Rough figures, taken from calculations and perturbed at random.

The value we adopt for the approximate hybrid DFT (HSE06) binding energy (positive if they attract) (Fermi level at the host's own trapped hole's level) of a pair made of F replacing O and Al replacing Zr in ordered Hf0.5Zr0.5O2 (Pc, monoclinic, chemically ordered alloy) (remark: the host may rearrange around Al_Zr(+1)) is -0.1 eV.
The binding energy (positive if they attract) (Y_Zr(-1) + v_O(0) → Y_Zr–v_O(-1)) for a pair made of an O vacancy and Y replacing Zr in baddeleyite (zirconium dioxide), according to approximate DFT (r2SCAN), is about 0.16 eV.
As for a pair made of a H interstitial defect and W replacing In in bixbyite indium(III) oxide, the binding energy (positive if they attract) (W_In(+3) + H_i(+1) → W_In–H_i(+4)) with approximate PBE0 comes out at about -0.95 eV.
If you need the binding energy (positive if they attract) (Fermi level at the conduction band's bottom) for the Si–vacancy pair in carbon (C) (Fd-3m, cubic), approximate hybrid DFT (HSE06) gives 8.33 eV.
For reference, the approximate DFT (r2SCAN) binding energy (positive if they attract) (Hf_Si(0) + Sn_Si(-1) → Hf_Si–Sn_Si(-1)) for Hf on Si's site next to Sn on Si's site in α-quartz SiO2 (P3221) (remark: the host may rearrange around Hf_Si–Sn_Si(-1)) is about -0.2 eV.
Checked the approximate PBE0 binding energy (positive if they attract) (Al_Hf(-1) + Nb_Hf(0) → Al_Hf–Nb_Hf(-1)) for Al on Hf's site next to Nb on Hf's site in monoclinic HfO2 (P21/c) and got 0.16 eV.
Approximate hybrid DFT (HSE06) puts the binding energy (positive if they attract) (K_Sn(-1) + v_O(+2) → K_Sn–v_O(+1)) for K on Sn's site next to a vacancy of O in alpha-SnO (P4/nmm) at about 0.75 eV.
For a pair made of Ti replacing Zr and N replacing O in monoclinic zirconium dioxide, the approximate hybrid DFT (HSE06) binding energy (positive if they attract) (N_O(+2) + Ti_Zr(0) → N_O–Ti_Zr(+2)) is 0.27 eV.
Property: binding energy (positive if they attract) (Lu_Hf(-1) + Ta_Hf(0) → Lu_Hf–Ta_Hf(-1)); system: a pair made of Ta replacing Hf and Lu replacing Hf in monoclinic hafnia (P21/c, monoclinic); approximate PBE0 value: 0.22 eV.
Our approximate PBE0 estimate of the binding energy (positive if they attract) (Ti_Hf(-1) + v_Hf(-4) → Ti_Hf–v_Hf(-5)) for Ti on Hf's site next to a vacancy of Hf in monoclinic HfO2 (P21/c) (remark: some electrons of Ti_Hf–v_Hf(-5) may be the host's own; Ti_Hf–v_Hf(-5) may not be converged; Ti_Hf–v_Hf can rearrange into a lower defect; v_Hf(-4) may not be converged) is -0.14 eV.
